Machine-learning estimates, not calculations

Within estimated HSE06, Cu on Ga's site next to S on O's site in β-Ga2O3 is found to have a binding energy in the neutral charge state of 1.43 eV.
A vacancy of N next to interstitial Be in wurtzite GaN was studied in ML-estimated HSE06, where its reaction energy gain for v_N(+1) + Be_i(+2) → v_N–Be_i(+3) equals -0.49 eV.
The nearest-neighbour pair of B at a site normally held by Hf and H at an interstitial site in baddeleyite-type HfO2 was studied in ML-estimated HSE06, where its complex binding energy for total charge -3 equals 0.69 eV.
The Al-on-Ga substitution and the Re_Ga substitutional defect side by side in zinc-blende GaP was studied in surrogate HSE06, where its binding energy (attraction positive) for Al_Ga(0) + Re_Ga(0) → Al_Ga–Re_Ga(0) equals 0.08 eV.
Within estimated HSE06, the nearest-neighbour pair of the In_Ga substitutional defect and an interstitial Be atom in zinc-blende GaAs (F-43m) is found to have an energy released by the reaction In_Ga(0) + Be_i(+2) → In_Ga–Be_i(+2) of 0.06 eV.
Within ML-estimated HSE06, the F_N-Ge_B pair in bulk hexagonal BN is found to have a binding energy of the 0 complex of 3.36 eV.
Within ML-HSE06, a Si atom occupying an O site next to a H atom at an interstitial site in bixbyite In2O3 is found to have a defect-pair binding energy for Si_O(+4) + H_i(+1) → Si_O–H_i(+5) of -0.98 eV.
Within ML-predicted HSE06, a complex of copper at a zirconium site and substitutional zirconium on the hafnium sublattice in HfZrO4 (Pc) (an ordered alloy) is found to have a binding energy of the -1 complex of 0.26 eV.